Surrogate-model predictions

[estimated r2SCAN+rVV10] Zr(0001) on Pd2Si(10−11) (Fe2P structure) (remark: this method has passed no lab check, and failed one on pairs that react): interfacial cleavage energy = 3.8 J m-2
[estimated r2SCAN+rVV10] orthorhombic chromium monoboride (010) on cubic SiGe(110) (remark: this method failed a lab check: work of separation): work of separation (WoS) = 4 J m-2
[estimated r2SCAN+rVV10] tetragonal HgCdTe2(100) [zincblende (110)] on cubic ScAuSn(110): work of separation (WoS) = 1.7 J m-2
[estimated r2SCAN+rVV10] cubic V3Sb(110) on cubic zirconium carbide (100): work of separation (WoS) = 3.7 J m-2